These calculated values have been blurred a little, so none is exact.

The migration energy for two-dimensional diffusion in the (0 0 1) plane for Pt_i diffusion in tetragonal SnO (neutral), according to approximate DFT (r2SCAN), is about 0.01 eV.
When H_i diffusion in orthorhombic YF3 (-1 charge state) is treated with approximate hybrid DFT (HSE06), the ΔE_m for 3D migration is about 0.3 eV.
Q: What is the approximate hybrid DFT (HSE06) migration energy for two-dimensional diffusion in the (0 0 1) plane for the B–vacancy pair moving on the Si sublattice in 4H-SiC (-2 charge state, unpaired electrons: 3)? A: about 3.54 eV.
Property: migration energy for two-dimensional diffusion in the (0 0 1) plane; system: B_i diffusion in bulk 2H-WS2 (-1 charge state); approximate DFT (r2SCAN) value: about 1.63 eV.
Approximate DFT (r2SCAN) puts the migration energy for two-dimensional diffusion in the (0 0 1) plane for F_i diffusion in ordered zincblende GaInAs2 (-1 charge state) (remark: The lowest form's or the saddle's largest moves, in the smaller cell and then in HSE06, add up to over 0.8 Å, so HSE06's value is less sure) at about 0.23 eV.
Q: What is the approximate DFT (r2SCAN) migration energy for two-dimensional diffusion in the (0 0 1) plane for Sn_i diffusion in bulk 2H-MoS2 (+2 charge state) (remark: r2SCAN's barrier changed by -0.30 eV from the smaller supercell to the larger, so it may not be converged in the cell's size)? A: 1.6 eV.
Checked the approximate DFT (r2SCAN) ΔE_m for 3D migration for Sn migration by the vacancy mechanism in TiO2 (I41/amd, anatase, on Ti's site, paired with a vacancy of Ti, charge -4) (remark: The r2SCAN search in 96 sites also met a path whose top is at only about 2.1 eV) and got 2.21 eV.
